crystal; method; remark; hole barrier from the first layer into the second [eV]
interface of SrHfO3 with PbHf0.5Sn0.5O3, strained to PrScO3 (001); an ML model of a dielectric-dependent hybrid+SOC; this method failed a lab check; -1.05
interface of β-AlIn0.5Ga0.5O3 with β-Al1.25In0.5Ga0.25O3, strained to β-Al1.5In0.5O3 (001); an ML model of a dielectric-dependent hybrid+SOC; this method failed a lab check; 0.14
interface of LaAl0.5Sc0.5O3 with AgTa0.75Sb0.25O3, strained to Ba0.5Pb0.5Zr0.5Ge0.5O3 (001); an ML model of a dielectric-dependent hybrid+SOC; this method failed a lab check; -0.42
K0.5Na0.5SbO3/PbHfO3 on SrTiO3(001); an ML model of a dielectric-dependent hybrid+SOC; this method failed a lab check; -1.53
interface of BaHf0.5Ti0.5O3 with KNbO3, strained to Sr0.5Pb0.5HfO3 (001); an ML model of a dielectric-dependent hybrid+SOC; this method failed a lab check; -0.31
interface of SrHfO3 with PbZr0.25Sn0.75O3, strained to LaLu0.75Y0.25O3 (001); an ML model of a dielectric-dependent hybrid+SOC; this method failed a lab check; -0.86
YScO3/Ca0.5Pb0.5SnO3 on LaScO3(001); an ML model of a dielectric-dependent hybrid+SOC; this method failed a lab check; -0.58
interface of NaTa0.25Sb0.75O3 with BiAl0.25Sc0.75O3, strained to Ca0.5Pb0.5SnO3 (001); an ML model of a dielectric-dependent hybrid+SOC; this method failed a lab check; -1.29
interface of BaSn0.25Ti0.75O3 with YGaO3, strained to BaTiO3 (001); an ML model of a dielectric-dependent hybrid+SOC; this method failed a lab check; 0.07
interface of CaHf0.25Ti0.75O3 with KNbO3, strained to SrTiO3 (001); an ML model of a dielectric-dependent hybrid+SOC; this method failed a lab check; -0.07
interface of KNbO3 with BaSnO3, strained to PbZr0.75Ti0.25O3 (001); an ML model of a dielectric-dependent hybrid+SOC; this method failed a lab check; 0.70
interface of BaZr0.25Ti0.75O3 with LaAl0.5Y0.5O3, strained to Ca0.5Pb0.5HfO3 (001); an ML model of a dielectric-dependent hybrid+SOC; this method failed a lab check; 0.12
interface of BiAl0.5Lu0.5O3 with SrSn0.25Ti0.75O3, strained to NdScO3 (001); an ML model of a dielectric-dependent hybrid+SOC; this method failed a lab check; 0.54
NaTa0.5Sb0.5O3/NaSbO3 on AgNbO3(001); an ML model of a dielectric-dependent hybrid+SOC; this method failed a lab check; 0.12
interface of Ba0.5Sr0.5TiO3 with Ca0.5Pb0.5SnO3, strained to PbTiO3 (001); an ML model of a dielectric-dependent hybrid+SOC; this method failed a lab check; -0.52
interface of KTaO3 with YGa0.25Lu0.75O3, strained to SrTiO3 (001); an ML model of a dielectric-dependent hybrid+SOC; this method failed a lab check; -0.60
interface of La0.5Bi0.5LuO3 with Sr0.5Ca0.5HfO3, strained to LaScO3 (001); an ML model of a dielectric-dependent hybrid+SOC; this method failed a lab check; 1.36
interface of β-Al0.5In0.5GaO3 with β-Al1.25In0.5Ga0.25O3, strained to β-Al0.5In0.25Ga1.25O3 (010); an ML model of a dielectric-dependent hybrid+SOC; this method failed a lab check; 0.35
interface of SrHfO3 with Ba0.5Sr0.5HfO3, strained to CaHfO3 (001); an ML model of a dielectric-dependent hybrid+SOC; this method failed a lab check; -0.01
Ca0.5Pb0.5TiO3/PbZr0.5Ti0.5O3 on KTaO3(001); an ML model of a dielectric-dependent hybrid+SOC; this method failed a lab check; 0.21
β-Al0.5In0.25Ga1.25O3/β-Al0.5Ga1.5O3 on β-Al0.25Ga1.75O3(010); an ML model of a dielectric-dependent hybrid+SOC; this method failed a lab check; 0.04
Ba0.5Sr0.5HfO3/Sr0.5Pb0.5HfO3 on SrTiO3(001); an ML model of a dielectric-dependent hybrid+SOC; this method failed a lab check; -1.20
LaGaO3/K0.5Na0.5Ta0.5Nb0.5O3 on NdScO3(001); an ML model of a dielectric-dependent hybrid+SOC; this method failed a lab check; -0.09
β-Al0.25Ga1.75O3/β-Al0.25In0.5Ga1.25O3 on β-Ga2O3(001); an ML model of a dielectric-dependent hybrid+SOC; this method failed a lab check; -0.18